Output of a DFT surrogate for materials that may not exist

We ran ML-r²SCAN+rVV10 with HSE06 band edges on Cmcm Ta3N5(110) on I-43d Bi4Ge3O12(100) and found that its valence offset (film less substrate) is 1.27 eV.

We ran ML-r²SCAN+rVV10 with HSE06 band edges on the AuSn(10-10)/InN(11-20) interface (remark: this method failed a lab check) and found that its electron barrier is -0.76 eV.

We ran ML-DFT (r2SCAN) on YSc2Mg intermetallic (Immm) and found that its estimated band gap is 0.00 eV.

When ordered NiSn0.9375Si0.0625O3 (R3) is calculated with ML-r²SCAN+U, the bulk modulus is 189 GPa.

We ran ML-DFT (r2SCAN) on Pd4Au3Pb intermetallic (Fmmm) and found that its bulk modulus is 150 GPa.

When I-42m Cu2ZnGeS4(110) on Aea2 Si2CN4(100) is calculated with ML-r²SCAN+rVV10 (remark: this method failed a lab check), the work of separation is 0.78 J/m².

When the (111) face of yttrium telluride YTe4 (P4/mcc) is calculated with ML-DFT (r2SCAN), the work function is 4.81 eV.

When amorphous Si0.51K0.27Hf0.22O1.59 is calculated with ML-DFT (r2SCAN) (remark: a learned potential made the glass), the static dielectric constant is 7.30.

We ran ML-r²SCAN+rVV10 on AgAsP2Se6 (2L) (remark: this method failed a lab check) and found that its work of separation is 0.272 J/m².

When Mg2ZnTe3O12(0001) surface (P-31m) (from the bulk band edges) is calculated with ML-r²SCAN+U, the ionization energy is 7.95 eV.

When Sr-doped Cu at 400 K is calculated with ML-DFT (r2SCAN), the free energy of segregation to grain boundaries is -2.00 eV.

We ran ML-r²SCAN+rVV10 on amorphous Se0.64Ge0.15As0.14Ga0.07 (remark: a learned potential made the glass) and found that its formation energy is -0.19 eV/atom.

We ran ML-r²SCAN with HSE06 band edges on a RhSn2 contact on AlGaN2(000-1) (remark: this method failed a lab check) and found that its electron barrier is 2.63 eV.

We ran ML-DFT (r2SCAN) on ZrGeMnO6 (P2221) and found that its estimated band gap is 2.12 eV.

When Ba3Bi2O7 (I4/mmm) is calculated with ML-DFT (r2SCAN), the estimated band gap is 0.00 eV.

We ran ML-DFT (r2SCAN) on CaZnOTe (Cmc2_1) (at T = 300 K) and found that its isotopically pure lattice thermal conductivity is 3.8 W/(m K).

When KBaPrWO6 (F-43m) is calculated with ML-hybrid DFT (HSE06) (remark: 4f levels left out), the estimated band gap is 3.94 eV.

When Cs2PuTa3I2Br11 (P-1) is calculated with ML-hybrid DFT (HSE06), the estimated band gap is 0.79 eV.

When dilute-limit Nb incorporation in bcc Ta is calculated with ML-DFT (r2SCAN), the heat of solution from its element is 0.06 eV.

When KNa2CdBiO(010) surface (Cmcm) is calculated with ML-r²SCAN+rVV10, the surface energy is 0.34 J/m².

We ran ML-hybrid DFT (HSE06) on the thallium iridium fluoride TlIrF6 (R-3) and found that its electronic permittivity is 3.14.

When a sulfur-site vacancy (VS) in Cu2ZnSiSe2S2 (C2) is calculated with ML-r²SCAN with HSE06 band edges (remark: further charges may be stable), the transition level above valence band (0/-1) is 1.47 eV.

We ran ML-DFT (r2SCAN) on a neutral oxygen-site vacancy (VO) in barium ruthenium oxide Ba3Ru2O7 (I4/mmm) (at the O-rich extreme) and found that its formation energy is 3.69 eV.

We ran ML-DFT (r2SCAN) on the potassium rhodium oxide K8Rh3O8 (C2/m) and found that its estimated band gap is 0.19 eV.

We ran ML-hybrid DFT (HSE06) on CuMnGaS3 (I-42d) and found that its electronic permittivity is 5.80.

We ran ML-DFT (r2SCAN) on the amorphous SiO2/HfO2 interface modified by an oxide layer of 75 at.% Sc and 25 at.% Sr on a cation basis (remark: a learned potential made the glass; this method failed a lab check; the HfO2 is largely crystalline) and found that its threshold shift is -0.453 V.

We ran ML-hybrid DFT (HSE06) on CsSi2P3 (C2/c) and found that its estimated band gap is 1.67 eV.

We ran ML-r²SCAN with HSE06 band edges on a LuSi contact on Ge(001) (remark: this method failed a lab check) and found that its electron barrier is 0.34 eV.

When the (011) surface of ZnMgS2 (Pmn21) is calculated with ML-DFT (r2SCAN), the ionization energy is 6.60 eV.

We ran ML-r²SCAN+rVV10 on amorphous silicon aluminum yttrium oxynitride (Si0.66Al0.27Y0.07O0.732N0.732) (remark: a learned potential made the glass) and found that its Young's modulus is 167 GPa.

When the potassium sodium thallium bromide K3Na2TlBr6 (C2/m) is calculated with ML-r²SCAN+rVV10, the electron effective mass is 0.77 electron masses.

We ran ML-r²SCAN on a learned potential's paths on vacancy-mediated boron self-diffusion in yttrium boride YB2 (I4_1/amd) (path: the easiest) and found that its migration barrier is 2.36 eV.